ML estimates for known or invented materials (not simulated directly):

When Bi3Tm5 (001) (#62) is calculated with ML-DFT (r2SCAN), the meta-GGA (r2SCAN) adsorption energy for *F is -3.50 eV.

When CuRhSe2 (R-3m) is calculated with ML-hybrid DFT (HSE06), the clamped-ion dielectric permittivity ε(∞) is 10.9.

When melt-quenched amorphous Hf0.05Te0.32Se0.63 is calculated with ML-r²SCAN+rVV10 (remark: a learned potential made the glass), the elastic modulus is 16.6 GPa.

When TaRbSe3 (#2) is calculated with ML-r²SCAN+rVV10, the hole mass is 0.75 m₀.

We ran ML-DFT (r2SCAN) on a neutral nitrogen vacancy (VN) in Cr3Co2N5 (#166) (N-rich growth conditions) and found that its formation energy is 0.98 eV.

When P63/mmc ZrNi3(10-10) on P42/mnm RuIn3(001) is calculated with ML-r²SCAN+rVV10 with HSE06 band edges (remark: this method failed a lab check), the electron injection barrier is 0.36 eV.

We ran ML-vdW-DF-cx on Pa3S2 (#164) and found that its formation energy from the elements is -1.20 eV atom⁻¹.

We ran ML-hybrid DFT (HSE06) on GeSiAsP (#156) and found that its predicted electronic band gap is 0.87 eV.

We ran ML-r²SCAN+rVV10 on melt-quenched amorphous P0.7Zn0.23Sn0.07O2.12 (remark: a learned potential made the glass) and found that its formation energy E_f is -2.22 eV atom⁻¹.

We ran ML-r²SCAN+U on CsNi2CoO6 (P-31m) and found that its hole mass is 4.3 m₀.

We ran ML-r²SCAN with HSE06 band edges on a potassium atom occupying a barium lattice site (KBa) in BaSi7N10 (#7) (remark: further charges may be stable) and found that its (+/0) level relative to the valence band maximum is 0.28 eV.

When Pt3Sn(111) deposited on Al-terminated Ti2AlC(0001) (211 MAX structure) is calculated with ML-r²SCAN+rVV10 (remark: this method failed a lab check), the work of interfacial separation per unit area is 3.63 J/m2.

When CdCu2SiS4 (#2) (temp. 300 K) is calculated with ML-r²SCAN+rVV10, the κL (isotopically pure) is 2.66 W m-1 K-1.

We ran ML-DD-RSH-CAM on a nitrogen vacancy (VN) in ZrUNa2N4 (#10) (remark: further charges may be stable) and found that its (+/0) level relative to the valence band maximum is 1.94 eV.

When Sn3CaS4 (#146) is calculated with ML-GW (G0W0 from HSE06), the predicted electronic band gap is 1.91 eV.

When KLaMgTeO6 (Cc) is calculated with ML-DFT (r2SCAN), the low-frequency dielectric constant is 14.3.